Surrogate-model predictions

Q: What does ML-predicted HSE06 give for the first-neighbour pair formed by Si substituting for In and the C_In substitutional defect in zinc-blende InP [F-43m]?
A: The defect-pair binding energy for C_In(+1) + Si_In(+1) → C_In–Si_In(+2) is -0.07 eV.

Task: estimate the surrogate HSE06 result for C on O's site next to Se on O's site in B1 MgO.
Answer: complex binding energy, C_O(+4) + Se_O(0) → C_O–Se_O(+4) 1.37 eV

Q: What does estimated HSE06 give for one N atom in place of a host O atom and the Co_i defect side by side in monoclinic HfO2 [P21/c]?
A: The binding energy in the neutral charge state is 3.14 eV.

Task: estimate the estimated HSE06 result for interstitial C next to interstitial Li in HfZrO4 [Pc] (an ordered alloy).
Answer: fixed-charge binding energy (q = +1) 0.35 eV

Q: What does ML-HSE06 give for Nb on Si's site next to a vacancy of N in beta-Si3N4 [P63/m]?
A: The binding energy of the 0 complex is 3.34 eV.

Task: estimate the ML-HSE06 result for the Hf_Ti-P_Ti pair in anatase TiO2.
Answer: binding energy associated with Hf_Ti(0) + P_Ti(+1) → Hf_Ti–P_Ti(+1) 0.09 eV

Task: estimate the surrogate HSE06 result for the Fe interstitial as a nearest neighbour of a single Cu interstitial in wurtzite BeO [P63mc].
Answer: E_B (neutral) 1.18 eV

Task: estimate the surrogate HSE06 result for an Y_Ga substitution next to a Fe_i interstitial in zinc-blende GaP.
Answer: binding energy (positive if they attract) (between neutral defects) 0.2 eV